These calculated values have been blurred a little, so none is exact

hexagonal GaN, Li_{Ga}–P_{N} pair by approximate HSE06 (remark: Li_Ga–P_N can rearrange into a lower defect) → binding energy (positive if they attract) (Li_Ga(-1) + P_N(0) → Li_Ga–P_N(-1)) 1.23 eV